Output of a DFT surrogate for materials that may not exist:

formula; space group; functional; static εr
vanadyl sulfate (VO(SO4)); Cc; ML-r2SCAN+U and HSE06; 8.2
GdRbBr4; P21/c; ML-r2SCAN and r2SCAN+rVV10; 6.9
HfTm4O8; P-62c; ML-PBE0; 14.3
Nd2SnSi2Se8; Cc; ML-r2SCAN+rVV10; 16.1
Ag2CsTe2; P-1; ML-HSEsol; 11.9
MgAg2SiS4; I-4; ML-r2SCANh; 7.4
C16H9NO2S; P-1; ML-r2SCAN and r2SCAN+rVV10; 4.32
WPdRaO6; P312; ML-DFT-r2SCAN; 15.4
TiCuLi2O4; C2221; ML-r2SCAN+U and HSE06; 25.9
VScMg2O6; P21/c; ML-r2SCAN+U and HSE06; 72
Mn2F7; C2/m; ML-r2SCAN+U and HSE06; 5.79
In3Zn9Al5N14; P21/c; ML-DFT-r2SCAN; 17.2
ZrAl2O5; C2/c; ML-r2SCAN and HSE06; 18.8
InBiS3; P2/m; ML-r2SCAN and r2SCAN+rVV10; 33.2
Nb3RhO10; Pm; ML-r2SCANh; 42.1
Ti3ZrO8; P2; ML-r2SCANh; 58.2